Task: estimate the ML-DFT-r2SCAN result for the Ti-Co-Cu compound Ti4Co3Cu (Pmmm).
Answer: reflectance at 550 nm 46.0 %

Q: What does ML-DFT-r2SCAN give for the Ba-V-Pd compound Ba6V5Pd (Immm)?
A: The reflectance at 550 nm is 47.8 %.

Q: What does ML-DFT-r2SCAN give for the scandium rhodium silicide Sc3Rh5Si2 (P4/mbm)?
A: The reflectance at 550 nm is 46.4 %.

Q: What does ML-DFT-r2SCAN give for the Y-Hf-Ga-Cu compound Y3Hf6Ga7Cu6 (C2/m)?
A: The reflectance at 550 nm is 49.7 %.

Q: What does ML-DFT-r2SCAN give for the Ba-V-In compound Ba2V15In2 (P-6m2)?
A: The reflectance at 550 nm is 54.4 %.

Q: What does ML-DFT-r2SCAN give for the Ru-V-Ga compound Ru5VGa6 (Immm)?
A: The reflectance at 550 nm is 49.9 %.

Task: estimate the ML-DFT-r2SCAN result for Li2Ti2NbTe3Mo2 (Cm).
Answer: reflectance at 550 nm 47.3 %

Q: What does ML-DFT-r2SCAN give for Sn3MnIr2Pt3 (P-62m)?
A: The reflectance at 550 nm is 50.4 %.

Task: estimate the ML-DFT-r2SCAN result for the barium gold rhodium oxide Ba2AuRh4O3 (P-4m2).
Answer: reflectance at 550 nm 43.7 %

Task: estimate the ML-DFT-r2SCAN result for the Ba-Al-Ga compound Ba20Al3Ga2 (P6_322).
Answer: reflectance at 550 nm 52.9 %

Q: What does ML-DFT-r2SCAN give for the La-Au-Ga-Sn compound La2Au4Ga3Sn (P-4m2)?
A: The reflectance at 550 nm is 55.7 %.

Task: estimate the ML-DFT-r2SCAN result for MgW2Al (Ama2).
Answer: reflectance at 550 nm 53.1 %

Q: What does ML-DFT-r2SCAN give for the vanadium ruthenium arsenide VRu6As4 (P-6m2)?
A: The reflectance at 550 nm is 55.1 %.

Task: estimate the ML-DFT-r2SCAN result for the Ho-Pd-Os compound HoPd4Os12 (Im-3).
Answer: reflectance at 550 nm 66.0 %

Q: What does ML-r²SCAN+rVV10 give for the iron molybdenum telluride FeMo6Te6 (C2/m)?
A: The reflectance at 550 nm is 44.4 %.

Q: What does ML-DFT-r2SCAN give for the Sr-Pd-Rh compound Sr2PdRh7 (P-4m2)?
A: The reflectance at 550 nm is 66.0 %.

Q: What does ML-DFT-r2SCAN give for the cadmium yttrium sulfide Cd4YS5 (I4/mmm)?
A: The reflectance at 550 nm is 18.3 %.

Task: estimate the ML-DFT-r2SCAN result for Cs2BaAu4 (Immm).
Answer: reflectance at 550 nm 33.6 %

Task: estimate the ML-DFT-r2SCAN result for the Pt-Ni-Sn compound Pt2NiSn (P4/mmm).
Answer: reflectance at 550 nm 63.7 %

Task: estimate the ML-DFT-r2SCAN result for Mg3P3PdPt3Au2 (P2/m).
Answer: reflectance at 550 nm 46.1 %

Q: What does ML-DFT-r2SCAN give for the indium silver phosphide In2Ag7P3 (P4_2/mbc)?
A: The reflectance at 550 nm is 49.2 %.

Task: estimate the ML-DFT-r2SCAN result for the Nb-Ta-Mo compound NbTa2Mo (Immm).
Answer: reflectance at 550 nm 53.6 %

Q: What does ML-DFT-r2SCAN give for Zr6Cu3Ir9Pd4Rh2 (P3m1)?
A: The reflectance at 550 nm is 54.3 %.

Task: estimate the ML-DFT-r2SCAN result for the La-Pd-Zn compound La2Pd3Zn2 (C2/m).
Answer: reflectance at 550 nm 47.3 %

Task: estimate the ML-DFT-r2SCAN result for Ga3Zr2AsP2 (Pmmn).
Answer: reflectance at 550 nm 52.0 %

Task: estimate the ML-DFT-r2SCAN result for Bi2Ni8Sc3TeP (Pmn2_1).
Answer: reflectance at 550 nm 49.7 %

Task: estimate the ML-DFT-r2SCAN result for Sc7In2Y2 (Imm2).
Answer: reflectance at 550 nm 48.9 %

Q: What does ML-DFT-r2SCAN give for In6Y6Ca3Sr2Ba (Pmm2)?
A: The reflectance at 550 nm is 51.9 %.

Q: What does ML-DFT-r2SCAN give for the Ca-Mg-Pd compound Ca5Mg4Pd (P4/mmm)?
A: The reflectance at 550 nm is 59.5 %.

Q: What does ML-DFT-r2SCAN give for the Sc-Co-Cu-Ga compound ScCoCuGa (F-43m)?
A: The reflectance at 550 nm is 48.2 %.

Q: What does ML-DFT-r2SCAN give for the Al-In-Sn compound Al4InSn (C2/m)?
A: The reflectance at 550 nm is 85.9 %.

Q: What does ML-DFT-r2SCAN give for the tungsten molybdenum silicide W2Mo3Si3 (Ibam)?
A: The reflectance at 550 nm is 54.7 %.